Learned estimates of DFT results for possibly hypothetical materials

HO [P2/c], (11-1) surface; ML-DFT (r2SCAN); surface energy γ: 0.55 J/m^2
In4YLi3 [P1]; ML-DFT (r2SCAN); ħω_p: 3.58 eV
Co3Au2Sr3 [Cmcm]; ML-DFT (r2SCAN); predicted band gap: 0.00 eV
C14H8N6O4Pb [P21212], oxygen vacancy (V_O) diffusion, ion charge: -2, path: the easiest; ML-HSE06 on a learned potential's paths; diffusion barrier: 0.98 eV
Pt5RhCo2 [Pbam]; ML-DFT (r2SCAN); ħω_p: 5.26 eV
Tc2TiIr [Fm-3m], (100) face; ML-r²SCAN+rVV10; electron work function: 4.20 eV
amorphous Ti55Co35Mg10 oxide; ML-r²SCAN+rVV10 (remark: a learned potential made the glass); mass per unit volume: 4.32 g/cm^3
In0.125Ga0.875As/Al0.75Ga0.25As0.75N0.25 on GaAs(001); ML-HSE06 with spin–orbit coupling (remark: this method failed a lab check); valence band offset of the first layer with respect to the second layer: 0.53 eV